Estimates from a network trained on simulations for possibly hypothetical materials

## GaN/Pr0.6P0.4O1.2 interface
ML-r²SCAN with hybrid band edges results
remark: a learned potential made the glass; this method failed a lab check; 4f levels left out
conduction band offset (CBO, Pr0.6P0.4O1.2 relative to GaN): 2.2 eV

## SiGe/Tm0.7Sr0.3O1.35 interface
ML-r²SCAN with hybrid band edges results
remark: a learned potential made the glass; this method failed a lab check; 4f levels left out
conduction band offset (CBO, Tm0.7Sr0.3O1.35 relative to SiGe): 1.9 eV

## amorphous BaSiO3 on 4H-SiC
ML-r²SCAN with hybrid band edges results
remark: a learned potential made the glass; this method failed a lab check
conduction band offset (CBO, BaSiO3 relative to 4H-SiC): 1.4 eV

## InGaAs2/Ba0.6Sm0.4O1.2 interface
ML-r²SCAN with hybrid band edges results
remark: a learned potential made the glass; this method failed a lab check; 4f levels left out
conduction band offset (CBO, Ba0.6Sm0.4O1.2 relative to InGaAs2): 2.0 eV

## Ge/CaSrO (60% Ca) interface
ML-r²SCAN with hybrid band edges results
remark: a learned potential made the glass; this method failed a lab check
conduction band offset (CBO, Ca0.6Sr0.4O1 relative to Ge): 1.9 eV

## GaAs/Ti0.6Mg0.4O1.6 interface
ML-r²SCAN with hybrid band edges results
remark: a learned potential made the glass; this method failed a lab check
conduction band offset (CBO, Ti0.6Mg0.4O1.6 relative to GaAs): 1.1 eV

## WS2 monolayer/Hf0.8Lu0.2O1.9 interface
ML-r²SCAN with hybrid band edges results
remark: a learned potential made the glass; this method failed a lab check
conduction band offset (CBO, Hf0.8Lu0.2O1.9 relative to WS2): 2.1 eV

## amorphous La0.8Y0.2O1.29N0.14 on Si
ML-r²SCAN with hybrid band edges results
remark: a learned potential made the glass; this method failed a lab check
conduction band offset (CBO, La0.8Y0.2O1.29N0.14 relative to Si): 1.3 eV